1. MoSi2 (001)/SnF4 (001) interface: ML-r2SCAN+rVV10 with HSE06 band edges (remark: this method failed a lab check) n-type barrier height 0.09 eV
2. Hf3AlN (001)/BaHfN2 (001) interface: ML-r2SCAN+rVV10 with HSE06 band edges (remark: this method failed a lab check) n-type barrier height 0.15 eV
3. fcc Co (110)/Zn3P2 (001) interface: ML-r2SCAN+rVV10 with HSE06 band edges (remark: this method failed a lab check) n-type barrier height 0.82 eV
4. V2AlC (0001)/hexagonal CuI (10-10) interface: ML-r2SCAN+rVV10 with HSE06 band edges (remark: this method failed a lab check) n-type barrier height 1.47 eV
5. I4/m Ti5Te4(110) on Pnma Sb2Se3(100): ML-r2SCAN+rVV10 with HSE06 band edges (remark: this method failed a lab check) n-type barrier height 0.17 eV
6. TaN (10-11) (P-62m)/RbO (011) interface: ML-r2SCAN+rVV10 with HSE06 band edges (remark: this method failed a lab check) n-type barrier height 2.57 eV
7. Ti3AlN (100)/SrTe (100) interface: ML-r2SCAN+rVV10 with HSE06 band edges (remark: this method failed a lab check) n-type barrier height 0.33 eV
8. Mg (0001)/NdScO3 (101) interface: ML-r2SCAN+rVV10 with HSE06 band edges (remark: this method failed a lab check; 4f levels left out) n-type barrier height 1.77 eV
9. R3m NiS(02-21) on Fm-3m CrN(100): ML-r2SCAN+rVV10 with HSE06 band edges (remark: this method failed a lab check) n-type barrier height 0.71 eV
10. NiSi (001)/ScGa3N4 (010) (Cm) [wurtzite (11-20)] interface: ML-r2SCAN+rVV10 with HSE06 band edges (remark: this method failed a lab check) n-type barrier height 0.97 eV
11. Ni (111)/BaSnO3 (100) interface, coincidence cell 3: ML-r2SCAN+rVV10 with HSE06 band edges (remark: this method failed a lab check) n-type barrier height -0.14 eV
12. HfSi (210)/CaO (100) interface: ML-r2SCAN+rVV10 with HSE06 band edges (remark: this method failed a lab check) n-type barrier height 1.75 eV
13. Fm-3m TiN(100) on R-3m RbLaS2(0001): ML-r2SCAN+rVV10 with HSE06 band edges (remark: this method failed a lab check) n-type barrier height 2.83 eV
14. Pd5B2 (100)/ZrOS (110) interface: ML-r2SCAN+rVV10 with HSE06 band edges (remark: this method failed a lab check) n-type barrier height 1.11 eV
15. Os (10-10)/Bi2Te2S (0001) interface: ML-r2SCAN+rVV10 with HSE06 band edges (remark: this method failed a lab check) n-type barrier height -0.63 eV
16. Pm-3m HfIr3(111) on Fm-3m MgO(100): ML-r2SCAN+rVV10 with HSE06 band edges (remark: this method failed a lab check) n-type barrier height 3.44 eV
17. In (101)/CaI2 (0001) interface: ML-r2SCAN+rVV10 with HSE06 band edges (remark: this method failed a lab check) n-type barrier height 1.16 eV
18. FeCo (110)/orthorhombic BaTiO3 (100) interface: ML-r2SCAN+rVV10 with HSE06 band edges (remark: this method failed a lab check) n-type barrier height 0.41 eV
19. ScSi (111)/KTbS2 (10-14) interface, coincidence cell 3: ML-r2SCAN+rVV10 with HSE06 band edges (remark: this method failed a lab check; 4f levels left out) n-type barrier height 0.70 eV
20. Ccce AuSn4(010) on F-43m ZnSe(110): ML-r2SCAN+rVV10 with HSE06 band edges (remark: this method failed a lab check) n-type barrier height 1.02 eV
21. TaN (11-20) (P-62m)/Ge (110) interface: ML-r2SCAN+rVV10 with HSE06 band edges (remark: this method failed a lab check) n-type barrier height 0.51 eV
22. NbIr (100)/Pb3O4 (100) interface: ML-r2SCAN+rVV10 with HSE06 band edges (remark: this method failed a lab check) n-type barrier height 0.04 eV
23. Ti3B4 (001)/Y2S3 (10-1) interface: ML-r2SCAN+rVV10 with HSE06 band edges (remark: this method failed a lab check) n-type barrier height 0.02 eV
24. Ir (100)/Ga2Se3 (010) interface: ML-r2SCAN+rVV10 with HSE06 band edges (remark: this method failed a lab check) n-type barrier height 0.91 eV